Estimates from a network trained on simulations for materials that may not exist (not calculations):

1. Fe$_{6}$CoCu$_{5}$ [Cmcm]: ML-r²SCAN cohesive energy per atom 4.3 eV atom⁻¹
2. Sr6Tl4Os5Pb3O28 [R-3], at 300 K: ML-r²SCAN frequency at 90% cumulative lattice thermal conductivity 228 cm^-1
3. Na$_{4}$PbF$_{6}$ [R$\bar{3}$c]: ML-r2SCAN + spin-orbit coupling conduction-band spin-splitting coefficient α 0.000 eV Å
4. Si$_{3}$Ge(210) [P$\bar{4}$m2] [diamond structure (310)]/Ga$_{2}$Te$_{5}$(121) [I4/m]: ML-r2SCAN+rVV10 shortest film–substrate distance 2.4 Å
5. CaNbPd$_{5}$Zn$_{2}$ [P4/mmm]: ML-r²SCAN ε$_{2}$^inter(3 eV) 14
6. K2SiSe3 [P-1], at 300 K: ML-r2SCAN+rVV10 thermal-conductivity-weighted median phonon lifetime 5 ps
7. Si$_{15}$H$_{15}$SbN$_{2}$O$_{2}$ [P$\bar{1}$]: ML-r2SCAN+rVV10 crystal density 1.8 g cm⁻³
8. Bi$_{2}$W$_{3}$O$_{12}$ [C2/c]: ML-r²SCAN predicted direct band gap with SOC 3.0 eV